Estimates for ideal, clean interfaces

Fm-3m VN(100) on I4/m Ba2CaWO6(110) by ML-estimated r2SCAN+rVV10 (remark: this method failed a lab check: work of separation) → interfacial work of separation 2.08 J/m2
Ga (010) coating on rutile-type SiO₂ (100) by ML-estimated r2SCAN+rVV10 (remark: this method failed a lab check: a work of adhesion's change between two substrates) → interfacial work of separation 0.24 J/m2
YbIn (111) (Pm3̄m)/TiSi₂ (001) (Fddd) interface by ML-estimated r2SCAN+rVV10 → interfacial work of separation 2.15 J/m2
Co₂FeAl (111) (Fm3̄m)/CaAgP (101̄0) (P6̄2m) interface by ML-estimated r2SCAN+rVV10 (remark: this method failed a lab check: work of separation) → interfacial work of separation 3.26 J/m2
Pm-3m VIr3(110) on Fm-3m KH(100) by ML-estimated r2SCAN+rVV10 (remark: this method failed a lab check: work of separation) → interfacial work of separation 1.47 J/m2
P63/mmc Cd(0001) on Pm-3n Mo3Ga(111) by ML-estimated r2SCAN+rVV10 → interfacial work of separation 2.53 J/m2
Nb (110) (Im3̄m)/ScN (100) (Fm3̄m) interface by ML-estimated r2SCAN+rVV10 (remark: this method failed a lab check: work of separation) → interfacial work of separation 2.11 J/m2
Ni (111) coating on VB (101) by ML-estimated r2SCAN+rVV10 (remark: this method has passed no lab check, and failed one on pairs that react) → interfacial work of separation 4.37 J/m2
HoRh (100) (Pm3̄m)/RbLaO₂ (101̄4) (R3̄m) interface by ML-estimated r2SCAN+rVV10 (remark: this method failed a lab check: work of separation) → interfacial work of separation 1.19 J/m2
Fm-3m MgS(100) on I-42d ZnGeP2(110) by ML-estimated r2SCAN+rVV10 → interfacial work of separation 0.59 J/m2
Au (001) coating on ThO₂ (111) by ML-estimated r2SCAN+rVV10 (remark: this method failed a lab check: a work of adhesion's change between two substrates) → interfacial work of separation 0.81 J/m2
Ti₃Ge (110) (I4̄)/CuPN₂ (110) (I4̄2d) interface by ML-estimated r2SCAN+rVV10 (remark: this method failed a lab check: work of separation) → interfacial work of separation 3.1 J/m2
Ta₂B (101) (I4/mcm)/MoP₂ (111) (Cmc2₁) interface by ML-estimated r2SCAN+rVV10 → interfacial work of separation 4.07 J/m2
HgIn (011̄2) (R3̄m)/KLaS₂ (101̄1) (R3̄m) interface by ML-estimated r2SCAN+rVV10 (remark: this method failed a lab check: work of separation) → interfacial work of separation 0.57 J/m2
RbLuO₂ (101̄4) (R3̄m)/SnSe (100) (Pnma) interface by ML-estimated r2SCAN+rVV10 → interfacial work of separation 0.52 J/m2
Ni (111) coating on TaN-terminated tungsten carbide-type TaN (101̄1) by ML-estimated r2SCAN+rVV10 (remark: this method has passed no lab check, and failed one on pairs that react) → interfacial work of separation 3.91 J/m2
I4/mmm Y2BiO2(101) on R-3 MgTiO3(01-12) by ML-estimated r2SCAN+rVV10 (remark: this method failed a lab check: work of separation) → interfacial work of separation 1.41 J/m2
LiPd (0001) (P6̄m2)/Zr₂Se (010) (Pnnm) interface by ML-estimated r2SCAN+rVV10 → interfacial work of separation 2.96 J/m2
YSb (100) (Fm3̄m)/Rb₂SnCl₆ (100) (Fm3̄m) interface by ML-estimated r2SCAN+rVV10 (remark: this method failed a lab check: work of separation) → interfacial work of separation 0.23 J/m2
RuAl(110) on NaTaO3(010) (orthorhombic perovskite structure) by ML-estimated r2SCAN+rVV10 (remark: this method failed a lab check: a work of adhesion's change between two substrates) → interfacial work of separation 0.79 J/m2
ThTe (111) (Pm3̄m)/Li₂PdO₂ (011) (Immm) interface by ML-estimated r2SCAN+rVV10 (remark: this method failed a lab check: work of separation) → interfacial work of separation 2.39 J/m2
Pm-3m VTc(110) on P63/mmc Ta2GaC(0001) by ML-estimated r2SCAN+rVV10 → interfacial work of separation 5.86 J/m2
ThTe (110) (Pm3̄m)/InBr (010) (Cmcm) interface by ML-estimated r2SCAN+rVV10 (remark: this method failed a lab check: work of separation) → interfacial work of separation 0.77 J/m2
Li₂PdO₂ (001) (Immm)/TiS₃ (101) (P2₁/m) interface by ML-estimated r2SCAN+rVV10 → interfacial work of separation 0.41 J/m2